# Learned estimates of DFT results for real and hypothetical materials (not calculations)

We ran ML-r²SCAN+rVV10 on the Ta₂Se/monolayer GaSe contact and found that its unrelaxed work of adhesion is 0.28 J/m2. We ran ML-r²SCAN+rVV10 on monolayer h-BN on Ti(0001) and found that its unrelaxed work of adhesion is 1.80 J/m2.